# Approximate values from a learned model for real and hypothetical materials (not first-principles results)

Pt6InGa5 [P-62m], (30-31) surface by ML-DFT-r2SCAN -> work function Φ 4.56 eV
Sr4Al3Si5 [P-6m2], (11-28) surface by ML-DFT-r2SCAN -> work function Φ 3.49 eV